Estimates, from a fitted model

For each compound: ML-estimated room-temperature thermal conductivity [W/(m K)]; ML-estimated enthalpy of formation ΔH_f [eV/atom]
Ca1.69Ho2.31Bi3 | 3.2 -0.99
InAg7Ge3S11 | 0.30 -0.36
Sc0.92TlCr0.08Te2 | 0.8 -0.96
Pr3Ti7Fe3 | 5.2 -0.10
KDy(WO4)2 | 2.9 -2.71
cubic ZnCr0.4Rh1.6Se4 (Fd-3m) | 2.7 -0.60
TaSrAs | 6.0 -0.76
TbPSe4 | 1.6 -0.99
CsNdTiO4 | 1.3 -3.25
Sc1.02Yb0.98Si2O7 | 4.9 -3.51
Tl3P | 6.9 -0.03
InAsS | 2.5 -0.47
Ag3CuP7 | 1.1 -0.10
cubic Ge0.08Si2.92N3.71O0.22 (Fd-3m) | 22 -1.26
CsAuS2 | 0.8 -0.66
Cs2K2CoCl6 | 0.74 -1.95